According to ML-r2SCAN, a crystalline TaTiC2/amorphous Al2O3 gate stack, interfacial oxygen 4.5 nm⁻² (remark: a learned potential made the glass; this method failed a lab check) has an effective work function of 3.90 eV.
According to ML-r2SCAN, a Be/amorphous SiO2 gate stack (remark: a learned potential made the glass; this method failed a lab check) has an effective work function of 3.82 eV.
At the ML-r2SCAN level, FeW on amorphous HfO2 (remark: a learned potential made the glass; this method failed a lab check) shows an effective work function of 4.02 eV.
According to ML-r2SCAN, a RuTi/amorphous ZrO2 gate stack, interfacial oxygen 2 nm⁻² (remark: a learned potential made the glass; this method failed a lab check) has an effective work function of 3.90 eV.
According to ML-r2SCAN, a Ti3Ru/amorphous SiO2 gate stack (remark: a learned potential made the glass; this method failed a lab check) has an effective work function of 3.75 eV.
According to ML-r2SCAN, an Al3Pb/amorphous HfSiO4 gate stack (remark: a learned potential made the glass; this method failed a lab check) has an effective work function of 4.00 eV.
At the ML-r2SCAN level, a HfAg/amorphous SiO2 gate stack (remark: a learned potential made the glass; this method failed a lab check) shows an effective work function of 3.87 eV.
According to ML-r2SCAN, a BaHf/amorphous HfO2 gate stack, interfacial oxygen 4.5 nm⁻² (remark: a learned potential made the glass; this method failed a lab check) has an effective work function of 3.25 eV.
According to ML-r2SCAN, a Bi3Ba/amorphous ZrO2 gate stack, interfacial oxygen 4.5 nm⁻² (remark: a learned potential made the glass; this method failed a lab check) has an effective work function of 4.31 eV.
At the ML-r2SCAN level, LaHf on amorphous HfO2 (remark: a learned potential made the glass; this method failed a lab check) shows an effective work function of 3.30 eV.
According to ML-r2SCAN, an Ir3Al/amorphous HfSiO4 gate stack, interfacial oxygen 7 nm⁻² (remark: a learned potential made the glass; this method failed a lab check) has an effective work function of 5.42 eV.
According to ML-r2SCAN, a LaMg/amorphous ZrO2 gate stack (remark: a learned potential made the glass; this method failed a lab check) has an effective work function of 3.57 eV.